Estimates, from a fitted model

# ML-estimated lattice thermal conductivity [W/m·K]; ML-estimated formation enthalpy [eV/atom]; ML-estimated volume per atom V₀ [Å³ per atom]; ML-estimated thermal conductivity [W/(cm K)]; ML-estimated melting point [kelvin]
Sb13Ir2Pd4: 3.4 -0.37 22.7 0.0273 1200
Cu6Sb4S9: 1.9 -0.29 20.2 0.0124 830
RuGe0.3Sb2Te0.7: 1.7 -0.29 23.3 0.0225 1200
Bi2Be2Ba [P-3m1, trigonal]: 4.7 -0.32 26.7 0.0421 1300
GdSiAs3: 2.5 -0.71 22.0 0.0203 1300
Yb0.94Fe3.7Rh0.3Sb12.07: 1.2 -0.21 22.2 0.0137 1100
AgZnSb: 1.0 -0.07 20.9 0.189 840
Sm4GeBr6: 1.1 -1.92 31.2 0.0064 1200
Mg0.8Ru0.2GeAs2: 3.4 -0.33 21.8 0.0262 1100
Ta0.7452Nb0.0648CoSb: 2.9 -0.32 17.75 0.0360 1600
BiAgSc: 2.2 -0.48 22.9 0.0186 1400
Ba2GeSb2: 0.9 -0.91 35.4 0.0095 1300
CaGe2Pt0.2Rh1.8: 4.1 -0.79 17.69 0.251 1600
ScTaCo2P2: 13 -1.05 13.27 0.070 2000
NiSi0.95Ge0.05: 7.5 -0.43 12.14 0.52 1200
Dy26Si9Ru8: 3.0 -0.67 23.2 0.0130 1500